compound	symmetry	theory	imaginary permittivity ε″ at 633 nm
Y2Hg3B2	C2/m, monoclinic	ML-DFT (r2SCAN)	17.9